Surrogate-model predictions

{"compound": "wurtzite GaN", "system": "Fe_Ga–Y_Ga center", "method": "ML-hybrid DFT (HSE06)", "Eb for Fermi level in the middle of the gap (energy released on pairing) [eV]": 0.07}
{"compound": "zinc-blende Si0.5Ge0.5", "space_group": "F-43m", "system": "Cr_i–O_i center, ordered alloy", "method": "surrogate hybrid DFT (HSE06)", "Eb for (Cr_i-O_i)⁺² from Cr_i⁺² + O_i⁰ (energy released on pairing) [eV]": 0.53}